Estimated by a model fitted to DFT

At the ML-HSE06 level, substitutional arsenic on the oxygen sublattice paired with fluorine on the oxygen site in monoclinic HfO2 (space group P21/c) shows a neutral binding energy of 3.71 eV.

According to estimated HSE06, a complex of the Si vacancy and interstitial Be in hafnon, HfSiO4 has a defect-pair binding energy for v_Si(-4) + Be_i(+2) → v_Si–Be_i(-2) of 5.49 eV.

At the ML-HSE06 level, a Re_Ga substitution beside substitutional Cd on the Ga sublattice in wurtzite GaN (remark: shallow levels aren't counted) shows a (0/-1) level measured from the valence band maximum of 2.98 eV.

At the ML-predicted HSE06 level, the La_B-S_N complex in BN (space group F-43m) shows a neutral-state association energy of 0.09 eV.